Provenance: each value below was estimated by a machine-learned model emulating the named method, and none was calculated or measured. Some random noise has been added.

In this work, the relaxed separation energy per unit area for the Pt(001)/β-silicon nitride-type Si3N4(0001) boundary decorated with P at a dose of 6.7e14 cm^-2 (remark: not checked against measurements) at the ML-estimated r2SCAN level is 1.0 J/m².
Entry for Pd(001) deposited over S at 0.25 monolayer coverage on Li3PO4(010) (lithiophosphate structure) (remark: not checked against measurements): ML-estimated r2SCAN work of separation = 0.1 J/m2.
Note that the ML-estimated r2SCAN relaxed work of separation (impurity left on the energetically preferred surface) for the interface between Ni(111) and zircon-type ZrSiO4(101) containing 1.7e14 H atoms per square centimetre (remark: not checked against measurements) is 1.12 J/m².
The relaxed work of separation (impurity left on the energetically preferred surface) that ML-estimated r2SCAN assigns to an interface holding 12.8 atoms of Zr per square nanometre between Cu(001) and SnO2(110) (rutile structure) (remark: not checked against measurements) is 0.8 J/m2.
ML-estimated r2SCAN predicts the relaxed adhesion energy (work per area to split the interface, minimized over which surface keeps the impurity) for the K(110)/TiN(110) (rock salt structure) interface after the addition of a sheet density of 7.0e14 O atoms per cm² (remark: not checked against measurements) to be 1.8 J/m².
The value we adopt for the ML-estimated r2SCAN+rVV10 relaxed separation work (lower of the values for leaving the impurity on the film or on the substrate) of Sb(0001) on baddeleyite-type HfO2(-111) with 1.1e15 Cl atoms per square centimetre trapped beneath the film (remark: this method failed a lab check: a work of adhesion's change between two substrates) is about 0.3 J/m2.
The ML-estimated r2SCAN number for the relaxed separation energy per unit area of Ta2C(01-11) (anti-CdI2 structure) coated with K(110), with 2.50 ML of B at the boundary (remark: not checked against measurements) is 1.54 J/m².
The interfacial work of separation (both surfaces relaxed, impurity retained by the one that binds it more strongly) obtained with ML-estimated r2SCAN for the In(101)/4H-type SiC(11-20) junction incorporating Cl at 8.4 atoms per nm² (remark: not checked against measurements) is about 1.19 J/m2.
For the relaxed interfacial work of separation for the Cu(111)/Co2Si-type Ni2Si(210) stack with a sheet density of 6.4e14 Cr atoms per cm² between the layers (remark: this method has passed no lab check, and failed one on pairs that react), the ML-estimated r2SCAN+rVV10 value is 3.0 J/m².
With exchange and correlation described by ML-estimated r2SCAN, the work of separation after relaxation for the Cu(001)-on-YOF(0001) (rhombohedral oxyfluoride structure) interface carrying Cr at 2/3 monolayer coverage (remark: not checked against measurements) is about 0.9 J/m2.
Modelling Ti2N(101) (anti-rutile structure) coated with Ag(111), with O at 0.33 monolayer coverage at the boundary (remark: this method has passed no lab check, and failed one on pairs that react) with ML-estimated r2SCAN+rVV10, one finds that the relaxed separation work (lower of the values for leaving the impurity on the film or on the substrate) is 1.5 J/m2.
Method: ML-estimated r2SCAN; property: relaxed separation work; structure: TiN(001) on C-ended W2C(110) (ζ-Fe2N structure) with 1/4 ML of C between them (remark: not checked against measurements); value: 1.34 J/m2.
The ML-estimated r2SCAN+rVV10 number for the relaxed work of separation (impurity left on the energetically preferred surface) of CuPd(110) in contact with X1 oxyorthosilicate-type La2SiO5(-101) across an interface containing 12.4 B atoms per square nanometre (remark: this method failed a lab check: a work of adhesion's change between two substrates) is 1.5 J/m².
What does ML-estimated r2SCAN give for the relaxed adhesion energy (work per area to split the interface, minimized over which surface keeps the impurity) of an interface holding 0.55 ML of P between Cd(0001) and FeSi-type CoSi(110) (remark: not checked against measurements)? 0.8 J/m2.
